Estimates, from a fitted model

Columns: ML-estimated ionization energy IE [eV]; ML-estimated band gap [eV]; ML-estimated volume per atom [Å³ per atom]
ZrS0.27Se1.73 6.29, 1.11, 24.7
Ag1 Bi1 O2 5.35, 2.15, 17.52
Cu1.72Li0.28SnS3 5.45, 1.05, 20.1
monoclinic CH6NSiCl3 (Pc, No. 7) 7.84, 6.00, 14.68
As3 Cd3 Ga1 Sb2 Sn3 5.12, 0.32, 28.3
germanous chloride (GeCl2) 7.17, 4.09, 26.0
F11 Na1 Si1 Zr2 9.79, 7.63, 14.94
SrSn0.5Ti0.5O3 7.14, 3.31, 12.51
Ge3O4 6.65, 3.25, 13.84